triclinic CaNdC4 [P-1], carbon monovacancy, under the most favorable growth conditions for the defect; ML-r²SCAN with HSE06 band edges (remark: further charges may be stable); formation energy for E_F in the middle of the band gap: 0.96 eV
monoclinic YOF [P2_1/c], zirconium-on-yttrium substitution, under the most favorable growth conditions for the defect; ML-r²SCAN with HSE06 band edges (remark: further charges may be stable); formation energy for E_F in the middle of the band gap: -0.80 eV
monoclinic ordered Mg0.75Zn0.25O [Cm], chlorine-on-oxygen substitution, under the most favorable growth conditions for the defect; ML-r²SCAN with HSE06 band edges (remark: further charges may be stable); formation energy for E_F in the middle of the band gap: 0.15 eV
Lu2Se3 [P-1], Tc on Lu's site, in the growth that favours it most; ML-r²SCAN+rVV10 with HSE06 band edges (remark: further charges may be stable); formation energy for E_F in the middle of the band gap: 1.04 eV
CsCuTe4 [P213], Bi on Cu's site; an ML model of the study of a defect (r²SCAN, against HSE06's band edges) (remark: further charges may be stable); defect formation energy at mid-gap under the most favorable growth conditions: 1.27 eV
monoclinic Hf3Cu6Te6SeS2 [P2_1/c], phosphorus-on-sulfur substitution, under the most favorable growth conditions for the defect; ML-r²SCAN with HSE06 band edges (remark: further charges may be stable); formation energy for E_F in the middle of the band gap: 0.54 eV
CuAs2Se [Pbca], Cu vacancy, in the growth that favours it most; ML-r²SCAN+rVV10 with HSE06 band edges (remark: further charges may be stable); formation energy for E_F in the middle of the band gap: 0.28 eV
tetragonal Zn3BeSe4 [I-42m], nitrogen-on-selenium substitution, under the most favorable growth conditions for the defect; ML-r²SCAN with HSE06 band edges (remark: further charges may be stable); formation energy for E_F in the middle of the band gap: 2.13 eV
tetragonal AgMg2GaTe4 [I-42m], lithium-on-magnesium substitution, under the most favorable growth conditions for the defect; ML-r²SCAN+rVV10 with HSE06 band edges (remark: further charges may be stable); formation energy for E_F in the middle of the band gap: 0.08 eV
monoclinic GaAl2P3 [Cc], beryllium in an interstitial position, under the most favorable growth conditions for the defect; ML-r²SCAN with HSE06 band edges (remark: further charges may be stable); formation energy for E_F in the middle of the band gap: 1.88 eV
Ga2SiSe [I-42d], N on Si's site, in the growth that favours it most; ML-r²SCAN with HSE06 band edges (remark: further charges may be stable); formation energy for E_F in the middle of the band gap: 2.60 eV
rhombohedral ZnGeO3 [R3c], sodium in an interstitial position; an ML model of the study of a defect (r²SCAN, against HSE06's band edges) (remark: further charges may be stable); defect formation energy at mid-gap under the most favorable growth conditions: 2.76 eV
TiSn9O20 [C2/m], interstitial Ti, in the growth that favours it most; ML-r²SCAN with HSE06 band edges (remark: further charges may be stable); formation energy for E_F in the middle of the band gap: -0.14 eV
rhombohedral PtS2 [R-3m], tungsten-on-sulfur substitution, under the most favorable growth conditions for the defect; ML-r²SCAN+rVV10 with HSE06 band edges (remark: further charges may be stable); formation energy for E_F in the middle of the band gap: 5.86 eV
monoclinic Al2ZnGeTe5 [C2/c], tellurium antisite on the germanium site, under the most favorable growth conditions for the defect; ML-r²SCAN+rVV10 with HSE06 band edges (remark: further charges may be stable); formation energy for E_F in the middle of the band gap: 1.21 eV
trigonal BaSr2MgSi2O8 [P-3m1], fluorine-on-oxygen substitution, under the most favorable growth conditions for the defect; ML-r²SCAN with HSE06 band edges (remark: further charges may be stable); formation energy for E_F in the middle of the band gap: 0.46 eV
Mg3Sb2 [P-3m1], Li on Mg's site, in the growth that favours it most; ML-r²SCAN+rVV10 with HSE06 band edges (remark: further charges may be stable); formation energy for E_F in the middle of the band gap: -0.01 eV
tetragonal ordered Hf0.25Ti0.75O2 [I-42m], copper in an interstitial position; an ML model of the study of a defect (r²SCAN, against HSE06's band edges) (remark: further charges may be stable); defect formation energy at mid-gap under the most favorable growth conditions: 1.47 eV
monoclinic RhAs2 [P2_1/c], gallium-on-arsenic substitution, under the most favorable growth conditions for the defect; ML-r²SCAN with HSE06 band edges (remark: further charges may be stable); formation energy for E_F in the middle of the band gap: 0.89 eV
orthorhombic ScSbTe3 [Pnma], aluminum-on-tellurium substitution, under the most favorable growth conditions for the defect; ML-r²SCAN+rVV10 with HSE06 band edges (remark: further charges may be stable); formation energy for E_F in the middle of the band gap: 2.30 eV
monoclinic Ca5Hf3Ge6SiTeO28 [Pm], oxygen monovacancy, under the most favorable growth conditions for the defect; ML-r²SCAN with HSE06 band edges (remark: further charges may be stable); formation energy for E_F in the middle of the band gap: 1.36 eV
monoclinic CaHfO3 [P2_1/m], calcium interstitial, under the most favorable growth conditions for the defect; ML-r²SCAN with HSE06 band edges (remark: further charges may be stable); formation energy for E_F in the middle of the band gap: -1.22 eV
tetragonal Pb2HgBaS4 [I-42m], nitrogen-on-sulfur substitution, under the most favorable growth conditions for the defect; ML-r²SCAN with HSE06 band edges (remark: further charges may be stable); formation energy for E_F in the middle of the band gap: 3.54 eV